Estimated by a model fitted to DFT

Task: estimate the ML-r2SCAN+rVV10 result for a film of tetragonal BaZrN₂(001) on cubic Cs₂TeCl₆(110).
Answer: work of separation 0.5 J/m²